Machine-learning estimates, not calculations

[ML-predicted r2SCAN meta-GGA] OSn (P4/nmm), vacancy-mediated Si diffusion on the O sublattice, tetragonal, q=0: migration barrier = 1.8 eV
[estimated r2SCAN meta-GGA] CdTe, interstitial S (S_i) diffusion, q=+1: migration barrier = 0.55 eV
[ML-estimated r2SCAN meta-GGA] GaN, interstitial Mn (Mn_i) diffusion, q=+3: migration barrier = 1.35 eV
[estimated HSE06 hybrid DFT] zinc-blende InP (F-43m), vacancy of In next to interstitial Cl (remark: shallow levels aren't counted): ε(1-/0) − Ev = 0.5 eV
[ML-predicted r2SCAN meta-GGA] Si3N4 (P63/m), Fe migration by the interstitial mechanism, β-phase, charge +3: migration barrier = 0.25 eV
[ML-predicted HSE06 hybrid DFT] Si, Ag–In defect pair (AgSi–InSi) (remark: shallow levels aren't counted): ε(0/1+) − Ev = 0.17 eV
[ML-estimated HSE06 hybrid DFT] monoclinic O2Zr, Fe–vacancy defect pair (FeZr–VO): binding energy Eb for neutral pair from neutral constituents (energy released on pairing) = 4.77 eV
[surrogate HSE06 hybrid DFT] corundum (Al2O3), C–Cd defect pair (CO–CdAl) (remark: shallow levels aren't counted): Ec − ε(2-/1-) = 3.49 eV
[surrogate HSE06 hybrid DFT] ordered Hf0.5Zr0.5O2 (Pc), B–Si defect pair (BHf–SiHf), an ordered alloy: binding energy Eb for (B_Hf–Si_Hf)^{0} from B_Hf^{0} + Si_Hf^{0} (energy released on pairing) = 0.94 eV
[ML-HSE06 hybrid DFT] monoclinic HfO2, Na–Ni defect pair (Na_i–Ni_i): binding energy Eb for (Na_i–Ni_i)^{4+} from Na_i^{1+} + Ni_i^{3+} (energy released on pairing) = -0.57 eV
[ML-HSE06 hybrid DFT] wurtzite AlN (P63mc), Ca on Al's site next to interstitial Co: binding energy Eb for (Ca_Al–Co_i)^{1-} from Ca_Al^{1-} + Co_i^{0} (energy released on pairing) = 0.45 eV
[ML-estimated r2SCAN meta-GGA] La2O3 (P-3m1), vacancy-mediated P diffusion on the O sublattice, hexagonal, q=+3: migration barrier = 1.41 eV
[ML-predicted HSE06 hybrid DFT] GaInO4Zn (P2/m), B–Ba defect pair (BGa–BaZn), an ordered alloy: binding energy Eb for (B_Ga–Ba_Zn)^{1+} from B_Ga^{0} + Ba_Zn^{1+} (energy released on pairing) = 0.91 eV
[ML-estimated HSE06 hybrid DFT] 2H-MoS2, P–Zr defect pair (PS–ZrMo): binding energy Eb for (P_S–Zr_Mo)^{1-} from P_S^{1-} + Zr_Mo^{2-} + 2 h⁺ (energy released on pairing) = 0.06 eV
[surrogate HSE06 hybrid DFT] cubic BN, Ga–Hf defect pair (GaB–HfB) (remark: shallow levels aren't counted): Ec − ε(1-/0) = 0.7 eV
[estimated HSE06 hybrid DFT] zinc-blende Si0.5Ge0.5, B–P defect pair (BGe–PSi), an ordered alloy: binding energy Eb for neutral pair from neutral constituents (energy released on pairing) = 1.33 eV
[ML-estimated HSE06 hybrid DFT] GaP, Lu–C defect pair (Lu_Ga–C_i): binding energy Eb for (Lu_Ga–C_i)^{2+} from Lu_Ga^{0} + C_i^{2+} (energy released on pairing) = 0.44 eV
[surrogate HSE06 hybrid DFT] α-quartz SiO2 (P3221), Zn on Si's site next to a vacancy of O (remark: shallow levels aren't counted): ε(1-/0) − Ev = 4.09 eV
[ML-HSE06 hybrid DFT] β-Ga2O3 (C2/m), Mg on Ga's site next to Mo on Ga's site: binding energy Eb for (Mg_Ga–Mo_Ga)^{1+} from Mg_Ga^{1-} + Mo_Ga^{2+} (energy released on pairing) = 0.87 eV
[ML-estimated HSE06 hybrid DFT] cubic diamond (C), As–Pt defect pair (AsC–PtC) (remark: shallow levels aren't counted): Ec − ε(0/1+) = 3.81 eV
[ML-estimated r2SCAN meta-GGA] Ge, interstitial Ru (Ru_i) diffusion, q=0: migration barrier = 0.78 eV
[surrogate HSE06 hybrid DFT] OZn, Al–As defect pair (AlZn–AsO) (remark: shallow levels aren't counted): ε(0/1+) − Ev = 0.9 eV
[ML-estimated HSE06 hybrid DFT] rutile GeO2 (P42/mnm), Al on Ge's site next to Ca on Ge's site: binding energy Eb for neutral pair from neutral constituents (energy released on pairing) = 0.98 eV
[estimated HSE06 hybrid DFT] 4H-SiC (P63mc), Ge on Si's site next to Zn on C's site (remark: shallow levels aren't counted): ε(1+/2+) − Ev = 0.08 eV